glassy Ge–Si–Sb–Te–Se (42 at.% Ge, 13 at.% Si, 7 at.% Sb, 10 at.% Te and 28 at.% Se) | an ML model of a learned potential | ρ$_{mass}$ 4.56 g/cm^3
film of P$\bar{3}$m1 Co$_2$AlSi$_2$(11$\bar{2}$0) on Fm$\bar{3}$m SrS(100) | ML-r2SCAN+rVV10 with HSE06 band edges (remark: this method failed a lab check) | barrier height Φ$_{Bn}$ 1.27 eV
tetragonal CaYScSi$_2$ (space group P4/mbm) | ML-DFT-r2SCAN | B$_0$ 70 GPa
ZnSiP2 (space group I-42d), (001) surface, from the bulk band edges | ML-r2SCAN+rVV10 | valence band maximum below the vacuum level 5.91 eV
ZrIn3 (space group Pm-3m) | ML-DFT (LDA) | shear modulus μ 26.4 GPa
Cmcm Ta$_3$N$_5$(110) covered by F$\bar{4}$3m AlP(110) | ML-r2SCAN+rVV10 with HSE06 band edges | VBO (AlP − Ta$_3$N$_5$) 0.78 eV
CuSc gate electrode on amorphous HfO$_2$ | ML-DFT-r2SCAN (remark: a learned potential made the glass) | W$_{sep}$ (unrelaxed) 3.71 J/m2
YHIBr (space group R3m) | ML-r2SCAN+rVV10 | effective mass of holes 1.10 m_0
glassy Y-Ge-O-N (cation ratio Y:Ge = 70:30, N/(N+O) = 0.32) | ML-DFT-r2SCAN (remark: a learned potential made the glass) | predicted band gap including tail states 2.98 eV
orthorhombic Ba$_3$Ca$_{22}$Ag$_{14}$Ir$_7$ (space group Cmcm) | ML-r2SCAN, quasi-harmonic to first order | average linear CTE at 300 K (r2SCAN) 16.3 ×10⁻⁶ K⁻¹
trigonal CsHfReN$_4$ (space group P$\bar{3}$) | ML-DFT-r2SCAN | predicted VBM–CBM gap 2.40 eV
F$\bar{4}$3m GaSb(110) on top of Fm$\bar{3}$m TaN(100) | ML-r2SCAN+rVV10 (remark: this method failed a lab check) | ideal work of separation 1.14 J/m2
orthorhombic La$_3$TaO$_7$ (space group Cmcm) | ML-DFT-HSE06 | high-frequency dielectric constant ε$_∞$ 4.19
hexagonal Cs$_{14}$Ta$_2$Te$_2$NO$_{10}$ (space group P6$_3$/mmc) | ML-r2SCAN+rVV10 | E$_f$ -1.80 eV atom⁻¹
InP/amorphous Lu$_2$O$_3$ interface | ML-r2SCAN with hybrid band edges (remark: a learned potential made the glass; this method failed a lab check) | conduction-edge offset (barrier for electrons) 2.28 eV
PbLu2ZrO7 (space group Imma), neutral O vacancy, O-rich | ML-DFT-r2SCAN | formation enthalpy 2.10 eV
rhombohedral SrRh$_3$P$_2$ (space group R$\bar{3}$m) | ML-DFT-r2SCAN | ħω_p 4.08 eV
LuNiAg (space group Cmcm) | ML-DFT-r2SCAN | predicted VBM–CBM gap 0.00 eV
glassy Ga–Si–Te–Se (10 at.% Ga, 18 at.% Si, 62 at.% Te and 10 at.% Se) | ML-r2SCAN+D3 (remark: a learned potential made the glass) | predicted electronic band gap ignoring tail states 1.18 eV
(01$\bar{1}$5) rhombohedral Bi$_3$Ga$_4$Au surface (space group R$\bar{3}$m) | ML-DFT-r2SCAN | vacuum work function 4.18 eV
Sr$_x$Pb$_{1-x}$SnO$_3$ (x = 0.5)/NaSbO$_3$ heterostructure (substrate: Ba$_{0.5}$Sr$_{0.5}$TiO$_3$(001)) | an ML model of a dielectric-dependent hybrid with spin–orbit coupling (remark: this method failed a lab check) | VBO (Sr$_{0.5}$Pb$_{0.5}$SnO$_3$ − NaSbO$_3$) 1.28 eV
trigonal NaAgSnBr$_6$ (space group P312) | ML-r2SCAN+rVV10 | E$_f$ -0.90 eV atom⁻¹
glassy InPGaO$_x$ (In:P:Ga = 69:20:11) | ML-DFT-r2SCAN (remark: a learned potential made the glass) | static relative permittivity 13.1
triclinic Cd$_5$(FeO$_3$)$_3$F (space group P1) | ML-DFT-r2SCAN | effective mass of holes 2.73 m_0